Machine-learning estimates, not calculations

Within estimated HSE06, a pair made of Hf-site W and Hf-site W in monoclinic hafnium dioxide in P21/c (remark: shallow levels aren't counted) is found to have a (3+/2+) triple donor level below the conduction band of 3.13 eV.
C on Ga's site next to I on N's site in wurtzite GaN in P63mc was studied in ML-HSE06 (remark: shallow levels aren't counted), where its (3+/+) transition level below the conduction band equals 1.07 eV.
Within ML-predicted HSE06, Mg on Si's site next to interstitial Na in α-quartz SiO2 in P3221 (remark: shallow levels aren't counted) is found to have a (0/−) acceptor level below the conduction band of 5.68 eV.
A pair made of C-site Co and a Si vacancy in 4H-carborundum was studied in surrogate HSE06 (remark: shallow levels aren't counted), where its (0/−) acceptor level below the conduction band equals 1.39 eV.